# Learned estimates of DFT results for materials that may not exist

- LaMoO4 (Cmmm): ML-r2SCAN+U and HSE06 RI 2.2
- Li14As2O3N6 (#147): ML-DFT (r2SCAN) RI 1.9
- ordered Mg0.25Zn0.75Se (#215): ML-HSEsol, of the electrons alone, at long wavelengths RI 2.4
- Sr3Ag6Sn3Te2S13 (#14): ML-DFT (r2SCAN) RI 2.7
- MgSi7C7 (#156): ML-hybrid DFT (HSE06) RI 2.6
- MgNb2O4 (#6): ML-hybrid DFT (HSE06) RI 2.8
- BaSrYWO6 (P2): ML-r2SCAN+U and HSE06 RI 2.1
- ZnGa2As2O7 (#155): ML-hybrid DFT (HSE06) RI 1.8
- LaCo2F7 (#14): ML-hybrid DFT (HSE06) RI 1.56
- barium aluminosilicate (BaAl2Si2O8) (#147): ML-hybrid DFT (HSE06) RI 1.55
- NH4AgMoTe4 (#82): ML-hybrid DFT (HSE06) RI 3.1
- Ca3Sb2Te2S4 (#166): ML-hybrid DFT (HSE06) RI 3.0
- RbMoO(PO4)F (P4/nmm): ML-hybrid DFT (HSE06) RI 1.7
- Ho3GaGeS7 (#173): ML-hybrid DFT (HSE06) RI 2.6
- Ca3WO6 (C2/m): ML-DFT (r2SCAN) RI 2.0
- InCrS3 (#36): ML-hybrid DFT (HSE06) RI 2.7